Machine-learning estimates for known or invented materials:

| Crystal | Space group | Functional | Plasma energy [eV] |
|---|---|---|---|
| CuRh₂Ge₂ | Cc | ML-r2SCAN meta-GGA | 3.3 |